| Crystal | Theory | Remark | Result |
|---|---|---|---|
| Si1−xGex (x = 0.15625)/Zn0.75Cd0.25S0.4375Se0.5625 heterojunction, pseudomorphic on GaAs(001) | ML-HSE06 + spin-orbit coupling | this method failed a lab check | conduction band offset of Zn0.75Cd0.25S0.4375Se0.5625 with respect to Si0.84375Ge0.15625 0.30 eV |
| InxGa1−xAs (x = 0.1875)/InxGa1−xP (x = 0.3125) heterojunction, pseudomorphic on InP(001) | ML-HSE06 + spin-orbit coupling | this method failed a lab check | conduction band offset of In0.3125Ga0.6875P with respect to In0.1875Ga0.8125As 0.45 eV |
| In0.3125Ga0.6875As0.125Sb0.875/InxAl1−xSb (x = 0.0625) heterojunction, pseudomorphic on GaSb(001) | ML-HSE06 + spin-orbit coupling | this method failed a lab check | conduction band offset of In0.0625Al0.9375Sb with respect to In0.3125Ga0.6875As0.125Sb0.875 0.70 eV |
| InAs1−xPx (x = 0.875)/Si1−xGex (x = 0.96875) heterojunction, pseudomorphic on GaAs(001) | ML-HSE06 + spin-orbit coupling | this method failed a lab check | conduction band offset of Si0.03125Ge0.96875 with respect to InAs0.125P0.875 0.14 eV |
| AlAs0.6875P0.3125/AlAs0.5625P0.4375 on AlAs0.75P0.25(001) | ML-HSE06 + spin-orbit coupling | this method failed a lab check | conduction band offset of AlAs0.5625P0.4375 with respect to AlAs0.6875P0.3125 -0.05 eV |
| AlxGa1−xN (x = 0.4375)/In0.125Al0.625Ga0.25N heterojunction, pseudomorphic on AlN(0001) | ML-HSE06 + spin-orbit coupling | this method failed a lab check | conduction band offset of In0.125Al0.625Ga0.25N with respect to Al0.4375Ga0.5625N -0.28 eV |
| InxAl1−xAs (x = 0.8125)/Hg0.125Mg0.875S0.9375Te0.0625 heterojunction, pseudomorphic on GaAs(001) | ML-HSE06 + spin-orbit coupling | this method failed a lab check | conduction band offset of Hg0.125Mg0.875S0.9375Te0.0625 with respect to In0.8125Al0.1875As 0.42 eV |
| InxAl1−xAs (x = 0.4375)/In0.5625Al0.4375As0.5Sb0.5 heterojunction, pseudomorphic on GaSb(110) | ML-HSE06 + spin-orbit coupling | this method failed a lab check | conduction band offset of In0.5625Al0.4375As0.5Sb0.5 with respect to In0.4375Al0.5625As 0.37 eV |
| Al0.5Ga0.5Sb/In0.125Al0.8125Ga0.0625Sb on GaSb(001) | ML-HSE06 + spin-orbit coupling | this method failed a lab check | conduction band offset of In0.125Al0.8125Ga0.0625Sb with respect to Al0.5Ga0.5Sb 0.04 eV |
| Al0.375Ga0.625As0.6875P0.3125/InxGa1−xAs (x = 0.4375) heterojunction, pseudomorphic on InP(001) | ML-HSE06 + spin-orbit coupling | this method failed a lab check | conduction band offset of In0.4375Ga0.5625As with respect to Al0.375Ga0.625As0.6875P0.3125 -0.62 eV |
| ZnxCd1−xSe (x = 0.375)/HgxMg1−xSe (x = 0.125) heterojunction, pseudomorphic on InP(001) | ML-HSE06 + spin-orbit coupling | this method failed a lab check | conduction band offset of Hg0.125Mg0.875Se with respect to Zn0.375Cd0.625Se 0.53 eV |
| CdxMg1−xTe (x = 0.375)/CdTe heterojunction, pseudomorphic on GaSb(110) | ML-HSE06 + spin-orbit coupling | this method failed a lab check | conduction band offset of CdTe with respect to Cd0.375Mg0.625Te -0.48 eV |
| Ge/InxAl1−xAs (x = 0.125) heterojunction, pseudomorphic on GaAs(001) | ML-HSE06 + spin-orbit coupling | this method failed a lab check | conduction band offset of In0.125Al0.875As with respect to Ge 0.06 eV |
| AlxGa1−xP (x = 0.375)/AlxGa1−xSb (x = 0.4375) heterojunction, pseudomorphic on GaAs(001) | ML-HSE06 + spin-orbit coupling | this method failed a lab check | conduction band offset of Al0.4375Ga0.5625Sb with respect to Al0.375Ga0.625P 0.08 eV |
| ZnxCd1−xSe (x = 0.375)/ZnxMg1−xSe (x = 0.75) heterojunction, pseudomorphic on InP(001) | ML-HSE06 + spin-orbit coupling | this method failed a lab check | conduction band offset of Zn0.75Mg0.25Se with respect to Zn0.375Cd0.625Se 0.59 eV |
| MgTe/Hg0.375Cd0.625S0.25Te0.75 heterojunction, pseudomorphic on ZnTe(001) | ML-HSE06 + spin-orbit coupling | this method failed a lab check | conduction band offset of Hg0.375Cd0.625S0.25Te0.75 with respect to MgTe -1.58 eV |
| InxAl1−xAs (x = 0.0625)/Si1−xGex (x = 0.4375) heterojunction, pseudomorphic on GaAs(110) | ML-HSE06 + spin-orbit coupling | this method failed a lab check | conduction band offset of Si0.5625Ge0.4375 with respect to In0.0625Al0.9375As -0.20 eV |
| InxGa1−xAs (x = 0.375)/In0.25Al0.25Ga0.5As0.5Sb0.5 heterojunction, pseudomorphic on In0.375Al0.625Sb(001) | ML-HSE06 + spin-orbit coupling | this method failed a lab check | conduction band offset of In0.25Al0.25Ga0.5As0.5Sb0.5 with respect to In0.375Ga0.625As 0.61 eV |
| InxGa1−xAs (x = 0.5625)/InxAl1−xSb (x = 0.25) heterojunction, pseudomorphic on InAs0.75Sb0.25(001) | ML-HSE06 + spin-orbit coupling | this method failed a lab check | conduction band offset of In0.25Al0.75Sb with respect to In0.5625Ga0.4375As 1.48 eV |
| AlAs/In0.25Al0.75As on InP(001) | ML-HSE06 + spin-orbit coupling | this method failed a lab check | conduction band offset of In0.25Al0.75As with respect to AlAs 0.19 eV |
| In0.5625Al0.0625Ga0.375As/AlAs1−xSbx (x = 0.5) heterojunction, pseudomorphic on AlAs0.375Sb0.625(001) | ML-HSE06 + spin-orbit coupling | this method failed a lab check | conduction band offset of AlAs0.5Sb0.5 with respect to In0.5625Al0.0625Ga0.375As 0.91 eV |
| HgxCd1−xTe (x = 0.5625)/ZnxCd1−xTe (x = 0.125) heterojunction, pseudomorphic on CdTe(001) | ML-HSE06 + spin-orbit coupling | this method failed a lab check | conduction band offset of Zn0.125Cd0.875Te with respect to Hg0.5625Cd0.4375Te 0.71 eV |
| In0.5625Al0.4375P/AlAs on In0.375Al0.625As(001) | ML-HSE06 + spin-orbit coupling | this method failed a lab check | conduction band offset of AlAs with respect to In0.5625Al0.4375P -0.07 eV |
| Hg0.4375Cd0.1875Mg0.375Te/Hg0.5Mg0.5S0.125Se0.125Te0.75 heterojunction, pseudomorphic on CdTe(001) | ML-HSE06 + spin-orbit coupling | this method failed a lab check | conduction band offset of Hg0.5Mg0.5S0.125Se0.125Te0.75 with respect to Hg0.4375Cd0.1875Mg0.375Te -0.13 eV |
| Cd0.5625Mg0.4375S0.875Te0.125/AlAs1−xSbx (x = 0.4375) heterojunction, pseudomorphic on GaSb(001) | ML-HSE06 + spin-orbit coupling | this method failed a lab check | conduction band offset of AlAs0.5625Sb0.4375 with respect to Cd0.5625Mg0.4375S0.875Te0.125 0.47 eV |
| AlxGa1−xN (x = 0.8125)/In0.125Al0.625Ga0.25N heterojunction, pseudomorphic on GaN(0001) | ML-HSE06 + spin-orbit coupling | this method failed a lab check | conduction band offset of In0.125Al0.625Ga0.25N with respect to Al0.8125Ga0.1875N -0.71 eV |
| GaSb/InxGa1−xAs (x = 0.625) heterojunction, pseudomorphic on InP(001) | ML-HSE06 + spin-orbit coupling | this method failed a lab check | conduction band offset of In0.625Ga0.375As with respect to GaSb -0.94 eV |
| In0.25Ga0.75As0.6875Sb0.3125/In0.625Ga0.375As on InAs(001) | ML-HSE06 + spin-orbit coupling | this method failed a lab check | conduction band offset of In0.625Ga0.375As with respect to In0.25Ga0.75As0.6875Sb0.3125 -0.21 eV |
| Al0.8125Ga0.1875As0.8125Sb0.1875/Al0.125Ga0.875As0.1875Sb0.8125 heterojunction, pseudomorphic on AlAs(001) | ML-HSE06 + spin-orbit coupling | this method failed a lab check | conduction band offset of Al0.125Ga0.875As0.1875Sb0.8125 with respect to Al0.8125Ga0.1875As0.8125Sb0.1875 0.08 eV |
| InP1−xSbx (x = 0.5625)/InxGa1−xSb (x = 0.25) heterojunction, pseudomorphic on In0.25Al0.75Sb(001) | ML-HSE06 + spin-orbit coupling | this method failed a lab check | conduction band offset of In0.25Ga0.75Sb with respect to InP0.4375Sb0.5625 0.20 eV |
| AlAs1−xSbx (x = 0.0625)/AlxGa1−xP (x = 0.625) heterojunction, pseudomorphic on ZnSe(001) | ML-HSE06 + spin-orbit coupling | this method failed a lab check | conduction band offset of Al0.625Ga0.375P with respect to AlAs0.9375Sb0.0625 -0.22 eV |
| HgxMg1−xTe (x = 0.125)/CdSe1−xTex (x = 0.5) heterojunction, pseudomorphic on CdTe(001) | ML-HSE06 + spin-orbit coupling | this method failed a lab check | conduction band offset of CdSe0.5Te0.5 with respect to Hg0.125Mg0.875Te -1.01 eV |